Surrogate-model predictions for possibly hypothetical materials (not simulated directly)

Pnnm FeP2(101) on P4/nmm BiOCl(001); ML-r2SCAN+rVV10 with HSE06 band edges; VBO (FeP2 relative to BiOCl) 2.77 eV
F-43m ZnSe(110) on I41/amd TaBO4(100); ML-r2SCAN+rVV10 with HSE06 band edges; VBO (ZnSe relative to TaBO4) 2.97 eV
cubic CdTe (110) on a tetragonal CuGaSe2 (101) substrate; ML-r2SCAN+rVV10 with HSE06 band edges; VBO (CdTe relative to CuGaSe2) -0.10 eV
tetragonal Ba2SnO4 (001) on an orthorhombic SrN6 (011) substrate; ML-r2SCAN+rVV10 with HSE06 band edges; VBO (Ba2SnO4 relative to SrN6) 1.44 eV
grossite CaAl4O7 (110) on a monoclinic Ta2O5 (100) substrate; ML-r2SCAN+rVV10 with HSE06 band edges; VBO (CaAl4O7 relative to Ta2O5) 0.19 eV
orthorhombic InGaN2 (100) [wurtzite (11-20)] on an α-CaF2 (110) substrate, fit 2; ML-r2SCAN+rVV10 with HSE06 band edges; VBO (InGaN2 relative to CaF2) 4.59 eV
cubic BaS (100) on a cubic ZnTe (110) substrate, fit 2; ML-r2SCAN+rVV10 with HSE06 band edges; VBO (BaS relative to ZnTe) -1.02 eV
cubic ZnS (100) on a monoclinic HfZrO4 (10-2) [ferroelectric hafnia (210)] substrate; ML-r2SCAN+rVV10 with HSE06 band edges; VBO (ZnS relative to HfZrO4) 1.99 eV
monoclinic Ta2O5 (100) on a sillenite-type Bi12GeO20 (100) substrate; ML-r2SCAN+rVV10 with HSE06 band edges; VBO (Ta2O5 relative to Bi12GeO20) -0.69 eV
ReO3-type ScF3 (110) on a cubic GaP (110) substrate; ML-r2SCAN+rVV10 with HSE06 band edges; VBO (ScF3 relative to GaP) -5.81 eV
monoclinic InGa3N4 (010) [wurtzite (11-20)] on an orthorhombic CuSbS2 (001) substrate; ML-r2SCAN+rVV10 with HSE06 band edges; VBO (InGa3N4 relative to CuSbS2) -0.71 eV
tetragonal AlInP2 (112) [zincblende (110)] on a rhombohedral Ga2O3 (0001) substrate; ML-r2SCAN+rVV10 with HSE06 band edges; VBO (AlInP2 relative to Ga2O3) 2.62 eV